{"formula": "tetragonal Zr5B3", "sg": "I4/mcm", "case": "one boron and one zirconium atom with their lattice sites swapped, charge: 0", "xc": "ML-DFT-r2SCAN", "energy to exchange two nearby atoms [eV]": 5.00}
{"formula": "orthorhombic Ir2Sr2O7", "sg": "Imma", "case": "one strontium and one iridium atom with their lattice sites swapped, charge: 0", "xc": "ML-DFT-r2SCAN", "energy to exchange two nearby atoms [eV]": 3.93}
{"formula": "cubic SnNiO3", "sg": "Pm-3m", "case": "one nickel and one tin atom with their lattice sites swapped, charge: 0", "xc": "ML-DFT-r2SCAN", "energy to exchange two nearby atoms [eV]": 1.29}
{"formula": "orthorhombic Sc2Ge7", "sg": "Cmcm", "case": "one germanium and one scandium atom with their lattice sites swapped, charge: 0", "xc": "ML-DFT-r2SCAN", "energy to exchange two nearby atoms [eV]": 1.97}
{"formula": "triclinic CrPMoO7", "sg": "P-1", "case": "one molybdenum and one phosphorus atom with their lattice sites swapped, charge: 0", "xc": "ML-r²SCAN+U", "energy to exchange two nearby atoms [eV]": 1.27}
{"formula": "orthorhombic InNbTi3", "sg": "Cmcm", "case": "one titanium and one indium atom with their lattice sites swapped, charge: 0", "xc": "ML-DFT-r2SCAN", "energy to exchange two nearby atoms [eV]": 0.72}
{"formula": "CaGe2O5", "sg": "C2/c", "case": "Ca and Ge on each other's sites, charge: 0", "xc": "ML-DFT-r2SCAN", "energy to exchange two nearby atoms [eV]": 4.85}
{"formula": "hexagonal SrNaAs", "sg": "P-62m", "case": "one arsenic and one sodium atom with their lattice sites swapped, charge: 0", "xc": "ML-r²SCAN+rVV10", "energy to exchange two nearby atoms [eV]": 3.98}
{"formula": "orthorhombic AlAsO3", "sg": "Pnma", "case": "one aluminum and one arsenic atom with their lattice sites swapped, charge: 0", "xc": "ML-DFT-r2SCAN", "energy to exchange two nearby atoms [eV]": 2.25}
{"formula": "tetragonal Cr2CaAs2", "sg": "I4/mmm", "case": "one arsenic and one chromium atom with their lattice sites swapped, charge: 0", "xc": "ML-DFT-r2SCAN", "energy to exchange two nearby atoms [eV]": 3.35}
{"formula": "cubic Ra2Ca4N", "sg": "Fd-3m", "case": "one radium and one calcium atom with their lattice sites swapped, charge: 0", "xc": "ML-DFT-r2SCAN", "energy to exchange two nearby atoms [eV]": 0.31}
{"formula": "tetragonal NbTa3Se2", "sg": "P4mm", "case": "one tantalum and one niobium atom with their lattice sites swapped, charge: 0", "xc": "ML-DFT-r2SCAN", "energy to exchange two nearby atoms [eV]": 0.05}
{"formula": "Ba7SnB12Rh13", "sg": "P4/mmm", "case": "B and Rh on each other's sites, charge: 0", "xc": "ML-DFT-r2SCAN", "energy to exchange two nearby atoms [eV]": 2.72}
{"formula": "LaGeBO5 stillwellite", "sg": "P31", "case": "one boron and one germanium atom with their lattice sites swapped, charge: 0", "xc": "ML-DFT-r2SCAN", "energy to exchange two nearby atoms [eV]": 1.27}
{"formula": "V3Ge", "sg": "I-4", "case": "Ge and V on each other's sites, charge: 0", "xc": "ML-DFT-r2SCAN", "energy to exchange two nearby atoms [eV]": 1.89}
{"formula": "orthorhombic VO5As", "sg": "Pnma", "case": "one arsenic and one vanadium atom with their lattice sites swapped, charge: 0", "xc": "ML-DFT-r2SCAN", "energy to exchange two nearby atoms [eV]": 1.41}